Neural-network predictions (not calculations):

Calculations on the K(110)/BaWO4(001) (scheelite structure) interface with ML-r2SCAN+rVV10 with HSE06 band edges yield an n-type SBH of 0.6 eV.